Predictions of a model fitted to DFT for real and hypothetical materials.

Compound & Space group & Functional & Electrical resistivity at 300 K [μΩ·cm] \\
\hline
tetragonal Be2NbSi2 & P4/mbm, No. 127 & ML-r²SCAN & 24.5 \\
hexagonal TiTe4 & P-6m2, No. 187 & ML-r²SCAN & 103 \\
BaSrMg2Sn2 & P-3m1 & ML-r²SCAN & 70 \\
hexagonal ScBaSi & P-6m2, No. 187 & ML-r²SCAN & 106 \\
tetragonal Ce2Zr2SnGeRh7 & P4/mmm, No. 123 & ML-GGA-PBEsol & 50 \\
hexagonal Sr3Zn10Ag5 & P6/mmm, No. 191 & ML-r²SCAN & 27.7 \\
orthorhombic MgLaAl4 & Immm, No. 71 & ML-r²SCAN & 25.9 \\
tetragonal La2MgSn & P4/mmm, No. 123 & ML-GGA-PBEsol & 60 \\
hexagonal Nb3Te4 & P63/m, No. 176 & ML-r²SCAN & 329 \\
orthorhombic HfCuSi & Pnma, No. 62 & ML-PBEsol with spin–orbit coupling & 31.5 \\
La8Si4Rh9C6 & Aem2 & ML-GGA-PBEsol & 104 \\
orthorhombic Ti2S & Pnnm, No. 58 & ML-r²SCAN & 91 \\
ZrBi & P4/nmm & ML-r²SCAN & 33.5 \\
orthorhombic NiPd3 & Pnnm, No. 58 & ML-r²SCAN & 5.9 \\
Cr2TaSi2 & P4/mbm & ML-r²SCAN & 61 \\
orthorhombic La8Y7TaGe16 & Amm2, No. 38 & ML-GGA-PBEsol & 113 \\
trigonal tin sesquiselenide & P-3m1, No. 164 & ML-GGA-PBEsol & 80 \\
cubic Y8N7 & Fm-3m, No. 225 & ML-r²SCAN & 29.0 \\
hexagonal Hf2SbC & P63/mmc, No. 194 & ML-r²SCAN & 23.1 \\
tetragonal InSn3 & I-42d, No. 122 & ML-r²SCAN & 31.9 \\
Sc3Ni3Ge8Rh2 & Cm & ML-r²SCAN & 45.7 \\
monoclinic La2Ni4CrB4 & C2/m, No. 12 & ML-r²SCAN & 86 \\
Li2Rh3 & Immm & ML-r²SCAN & 11.4 \\
orthorhombic Ba2SrGe & Cmcm, No. 63 & ML-r²SCAN & 141 \\